Estimated by a model fitted to DFT

Q: What does ML-DFT-HSE06 give for the Ge_{Hf}–In_{Hf} center in HfZrO₄ (HZO) in Pc (ordered mixed crystal)?
A: The binding energy (positive if they attract) (between neutral defects) is 0.38 eV.

Q: What does surrogate DFT-HSE06 give for the Sc_{B}–Se_{N} center in cubic boron nitride?
A: The binding energy (positive if they attract) (between neutral defects) is -0.03 eV.

Q: What does surrogate DFT-HSE06 give for Mn on Al's site next to O on N's site in wurtzite AlN in P63mc?
A: The binding energy (positive if they attract) (Mn_Al(-1) + O_N(0) → Mn_Al–O_N(-1)) is 0.99 eV.

Task: estimate the ML-predicted DFT-HSE06 result for Al on Si's site next to Fe on Si's site in ZrSiO4 in I41/amd.
Answer: binding energy (positive if they attract) (Al_Si(0) + Fe_Si(+1) → Al_Si–Fe_Si(+1)) 0.4 eV

Task: estimate the ML-predicted DFT-HSE06 result for Cl on C's site next to interstitial N in 4H-SiC in P63mc.
Answer: binding energy (positive if they attract) (Cl_C(+2) + N_i(-1) → Cl_C–N_i(+1)) 2.05 eV

Task: estimate the ML-DFT-HSE06 result for the Va_{As}–Niᵢ center in GaAs (gallium(III) arsenide).
Answer: binding energy (positive if they attract) (v_As(-1) + Ni_i(0) → v_As–Ni_i(-1)) 1.08 eV

Q: What does estimated DFT-HSE06 give for P on B's site next to interstitial Be in cubic BAs in F-43m?
A: The binding energy (positive if they attract) (P_B(0) + Be_i(0) → P_B–Be_i(0)) is 0.45 eV.

Q: What does ML-predicted DFT-HSE06 give for the P_{O}–Liᵢ center in cubic indium(III) oxide?
A: The binding energy (positive if they attract) (Fermi level at mid-gap) is -0.93 eV.

Task: estimate the ML-estimated DFT-HSE06 result for the Crᵢ–Liᵢ center in Si (silicon).
Answer: binding energy (positive if they attract) (between neutral defects) 0.34 eV

Task: estimate the surrogate DFT-HSE06 result for the B_{Sn}–Ga_{Sn} center in rutile stannic oxide.
Answer: binding energy (positive if they attract) (between neutral defects) 1.02 eV

Task: estimate the estimated DFT-HSE06 result for Sr on Ga's site next to interstitial H in wurtzite GaN in P63mc.
Answer: binding energy (positive if they attract) (Sr_Ga(-1) + H_i(+1) → Sr_Ga–H_i(0)) 1.46 eV

Q: What does ML-estimated DFT-HSE06 give for the Sc_{Zr}–Sn_{Zr} center in baddeleyite (zirconium dioxide)?
A: The binding energy (positive if they attract) (Sc_Zr(-1) + Sn_Zr(-2) → Sc_Zr–Sn_Zr(-3)) is -0.22 eV.

Task: estimate the surrogate DFT-HSE06 result for the As_{Zn}–La_{Zn} center in ZnO (zinc(II) oxide).
Answer: binding energy (positive if they attract) (As_Zn(+1) + La_Zn(+1) + e⁻ → As_Zn–La_Zn(+1)) -0.04 eV

Q: What does ML-predicted DFT-HSE06 give for the Se_{As}–Va_{As} center in AlAs (aluminum arsenide)?
A: The binding energy (positive if they attract) (Se_As(+1) + v_As(+1) → Se_As–v_As(+2)) is -0.08 eV.

Q: What does ML-DFT-HSE06 give for C on O's site next to interstitial Na in monoclinic HfO2 in P21/c?
A: The binding energy (positive if they attract) (between neutral defects) is 3.25 eV.

Q: What does ML-predicted DFT-HSE06 give for Ba on Cu's site next to Na on Cu's site in Cu2O in Pn-3m?
A: The binding energy (positive if they attract) (between neutral defects) is 0.16 eV.